Estimates, from a fitted model

# ML-estimated high-frequency permittivity; ML-estimated total thermal conductivity [W/(cm K)]; ML-estimated T_m [kelvin]
Ba₀.₉Ca₀.₁Cl₂ | 2.91 0.012 1100
B₁.₇₃Cr₀.₂₇O₃ | 2.76 0.073 1300
In₀.₃Al₀.₇As | 8.9 0.09 1500
Ni₅P₄Br₂O₁₂ | 3.27 0.049 1400
Zr0.9Ba0.1O2 | 4.58 0.031 2400
Fe(AsO₃)₂ (P-31m) | 3.84 0.08 1300
CsAg₂AsO₄ | 3.39 0.008 1000
CdCl | 4.24 0.013 680
lutetium bromide | 3.45 0.015 1200
Si2GeS6 | 4.87 0.036 1200
YMnPO | 8.3 0.047 1800
Al₀.₆₄In₀.₁₁₉₆Mg₀.₀₁₀₄Ga₀.₂₃N | 4.53 0.13 2200
Pb1.83Mg0.87Nb1.13O6.39 | 5.5 0.013 1500
V₂NiS₅ | 17.5 0.028 1200
NaCo2IO2 | 4.10 0.031 1200
TlGa₅Se₆S₂ | 6.2 0.0077 1100
Sn₀.₈₆TePb₀.₁₄ | 45.5 0.019 1000
ErI2.4Cl0.6 | 3.99 0.009 1100
Tl₂ZnSiSe₄ | 7.8 0.0050 1000
Y6SO12 | 3.47 0.035 2200
MnBi₀.₁₈Sb₁.₈₂Te₄ | 30.1 0.011 890
Nd₁.₉₆Pr₀.₀₄CuO₄ | 6.1 0.042 2000
Bi₀.₃Lu₀.₇VO₄ | 4.54 0.027 1700
Cs₂ClF₅ | 2.18 0.0059 520